Cu2ZnGeO4 in C2/m, #12
functional: ML-DD-RSH-CAM with spin-orbit coupling
estimated band gap: 2.98 eV

Na2ZnGeTe4 in I-4
functional: ML-r2SCAN
electronic permittivity by r2SCAN: 6.53

Li6Mg2Al2SbN7 in Ibam, #72, evaluated at temperature T = 300 K
functional: ML-r2SCAN
isotopically pure lattice thermal conductivity: 8.1 W/(m K)

Ag with Mg in solid solution (600 K)
functional: ML-r2SCAN
free energy of segregation to grain boundaries: -0.14 eV